In place of calculations or measurements, all entries below give a machine-learned model's estimate of what the named method would yield. Some random noise has been added.

In this work, the segregation energy (dopant energy at the best interface site minus that inside the semiconductor) for a substitutional Zn atom at the interface that Si(001) forms with amorphous Hf0.6Mg0.4O1.6 (remark: an idealized interface; a learned potential made the glass) at the surrogate r2SCAN level is -0.15 eV.
The surrogate r2SCAN result for the separation energy per unit area (after relaxation, impurity kept on the side that minimizes the energy) of Au(111)/C49-type TiSi2(001) with S at a coverage of 1 ML between film and substrate (remark: not checked against measurements) is 0.27 J/m2.
We consider a Zn vacancy adjacent to a Sb-on-Se substitution in zinc-blende ZnSe (F4̄3m), for which the surrogate HSE06 association energy (positive means attraction) for neutral pair from neutral constituents is 1.15 eV.
For a vacancy of Zr next to N on O's site in ZrSiO4 (I41/amd), surrogate HSE06 gives the E_bind (positive means attraction) for neutral pair from neutral constituents as about 2.9 eV.
Property: dopant segregation energy (positive if the dopant prefers the semiconductor interior to every interface site); system: interstitial vanadium at an interface site in the NiGe/Si(111) stack (remark: an idealized interface); surrogate r2SCAN value: about -1.64 eV.
The surrogate HSE06 data give the binding energy (positive if they attract) (between neutral defects) for N on Se's site next to O on Se's site in zinc-blende ZnSe (F-43m) as 0.1 eV.
Property: segregation energy; system: one Mo atom in an interstitial position at an interface site in the TiCu/Ge(001) stack (remark: an idealized interface); surrogate r2SCAN value: -3.0 eV.
For the Mo interstitial at the interface of ZrGe2 on Ge(001) (remark: an idealized interface), the surrogate r2SCAN dopant segregation energy is about -2.7 eV.
As for an interface between Mg and Si(001) containing the W_i defect (remark: an idealized interface), the best-site segregation energy with surrogate r2SCAN comes out at -1.69 eV.
The binding energy (energy cost of separating the pair) for neutral defects for the W–Zn complex (Wᵢ–Znᵢ) in cubic zinc telluride, according to surrogate HSE06, is about 1.0 eV.
The entry for the Al3Sc(111)/VSi-terminated V3Si(001) boundary decorated with 8.4e14 atoms/cm² of Mg (remark: not checked against measurements) records the surrogate r2SCAN work of separation as about 1.4 J/m2.
For a system consisting of an extra Co atom between lattice sites at the interface between VN and Si(110) (remark: an idealized interface), the surrogate r2SCAN segregation energy (best interface site versus semiconductor bulk, negative values favour pile-up) is -1.33 eV.
The surrogate r2SCAN work of separation for the Ga(010)/TaB(111) stack with 5.5 atoms/nm² of C between the layers (remark: not checked against measurements) is about 1.65 J/m2.
If surrogate r2SCAN is used for the interface between CoAl(110) and Co-terminated CoSi(111) containing Ti at 3.0 atoms per nm² (remark: not checked against measurements), the resulting relaxed work of separation (cost per unit area of detaching the film, with the impurity on the more favourable face) is 2.6 J/m2.
